Estimates for ideal, clean interfaces

[ML-estimated r²SCAN+rVV10] film of hexagonal LaGa2(0001) on bcc Mo(110): work of separation = 3.66 J/m²
[ML-estimated r²SCAN+rVV10] P63/mmc Mo2GaC(10-12) on Fm-3m ZrC(100): work of separation = 2.09 J/m²
[ML-estimated r²SCAN+rVV10] P4/mcc NbTe4(111) on F-43m CdTe(111)B (remark: this method failed a lab check: work of separation): work of separation = 0.53 J/m²
[ML-estimated r²SCAN+rVV10] film of cubic LaRh2(100) on C15 PrMg2(100): work of separation = 2.86 J/m²
[ML-estimated r²SCAN+rVV10] film of orthorhombic PtSi(101) on tetragonal CdAs2(100) (remark: this method failed a lab check: work of separation): work of separation = 1.52 J/m²
[ML-estimated r²SCAN+rVV10] P-6m2 MoP(10-10) on Pm-3m PdCu3(100): work of separation = 3.27 J/m²
[ML-estimated r²SCAN+rVV10] film of fcc Pd(100) on fluorite-type PtIn2(111): work of separation = 2.69 J/m²
[ML-estimated r²SCAN+rVV10] film of hexagonal Tc(10-10) on cubic Ge(111) (remark: this method failed a lab check: work of separation): work of separation = 2.98 J/m²
[ML-estimated r²SCAN+rVV10] film of cubic CuCl(100) on orthorhombic perovskite NaMgF3(010): work of separation = 0.48 J/m²
[ML-estimated r²SCAN+rVV10] film of cubic LaNi2(111) on cubic LaZn(100): work of separation = 2.41 J/m²
[ML-estimated r²SCAN+rVV10] P63/mcm Ta5N6(10-10) on P63/m Ti3Se4(10-10): work of separation = 2.54 J/m²
[ML-estimated r²SCAN+rVV10] film of B2 ErMg(110) on CsCl-type ThTe(110): work of separation = 1.98 J/m²
[ML-estimated r²SCAN+rVV10] Pm-3m YZn(100) on I4/mcm Co2B(211): work of separation = 3.99 J/m²
[ML-estimated r²SCAN+rVV10] film of cubic YPt3(100) on fcc Cu(111): work of separation = 3.66 J/m²
[ML-estimated r²SCAN+rVV10] film of cubic MgAg(111) on hexagonal NbN(10-10): work of separation = 1.75 J/m²
[ML-estimated r²SCAN+rVV10] film of hexagonal Ta2GaC(0001) on hexagonal TaSi2(0001): work of separation = 5.17 J/m²
[ML-estimated r²SCAN+rVV10] film of tetragonal HfH2(101) on γ-Bi2MoO6(100) (remark: this method failed a lab check: work of separation): work of separation = 1.43 J/m²
[ML-estimated r²SCAN+rVV10] film of orthorhombic Mo2C(010) on trigonal SrSb2O6(10-11) (remark: this method failed a lab check: work of separation): work of separation = 2.86 J/m²
[ML-estimated r²SCAN+rVV10] film of orthorhombic NiSi(001) on orthorhombic Pd7Se4(010): work of separation = 2.93 J/m²
[ML-estimated r²SCAN+rVV10] P-3m1 CaMg2N2(0001) on P42/mmc PtS(100): work of separation = 2.17 J/m²
[ML-estimated r²SCAN+rVV10] C2/m TaSb2(10-1) on I4/mcm W5Si3(110): work of separation = 1.96 J/m²
[ML-estimated r²SCAN+rVV10] film of tetragonal TaMoN(001) on rhombohedral NiCl2(0001) (remark: this method failed a lab check: work of separation): work of separation = 0.58 J/m²
[ML-estimated r²SCAN+rVV10] film of Td-TaIrTe4(001) on orthorhombic YSi(010): work of separation = 1.22 J/m²
[ML-estimated r²SCAN+rVV10] film of SiO2(100) [P4_12_12] on rock-salt KI(110): work of separation = 1.39 J/m²